Estimates from a network trained on simulations.

ML-hybrid DFT (HSE06) run on Sr3As4 [Fdd2, No. 43], point defect Te_As (remark: further charges may be stable) finished: transition level above valence band (+1/0) = 0.58 eV
ML-r²SCAN with HSE06 band edges run on Sr2SnO4 [Cmce], N on Sn's site (remark: further charges may be stable) finished: transition level above valence band (+1/0) = 2.08 eV